ML-r2SCAN gives the (100) surface of CeSc3S6 in P21/m (from the bulk band edges) a valence band maximum below the vacuum level of 4.53 eV.

ML-HSE06 predicts that the (10-1) surface plane of ZnCd2Ga4S9 in C2, No. 5 (from the bulk band edges) has a valence band maximum below the vacuum level of 7.24 eV.

ML-r²SCAN+rVV10 predicts that the (001) surface plane of PbAu2SiSe4 in I222, No. 23 (from the bulk band edges) has a valence band maximum below the vacuum level of 5.23 eV.

ML-r2SCAN gives the (31-1) surface of Cd(BF4)F in C2/c (from the bulk band edges) a valence band maximum below the vacuum level of 9.84 eV.

ML-HSE06 predicts that the (102) surface plane of C13H18N2O3Sn in P-1, No. 2 (from the bulk band edges) has a valence band maximum below the vacuum level of 5.95 eV.

ML-HSE06 gives the (001) surface plane of Na2Tl2OBr2 in I4/mmm, No. 139 (from the bulk band edges) a valence band maximum below the vacuum level of 5.16 eV.

ML-HSE06 gives the (11-20) surface plane of NaTbS2 in R-3m, No. 166 (from the bulk band edges) (remark: 4f levels left out) a valence band maximum below the vacuum level of 5.80 eV.

ML-r2SCAN predicts that the (100) surface of Rb(As4O6)(BF4) in F-43m (from the bulk band edges) has a valence band maximum below the vacuum level of 6.84 eV.